Estimated by a model fitted to DFT

crystal	system	theory	pair binding energy (Li_i(+1) + Mn_i(+3) → Li_i–Mn_i(+4)) [eV]
monoclinic HfO2	interstitial manganese beside an extra, interstitial lithium atom	ML-estimated HSE06	-0.39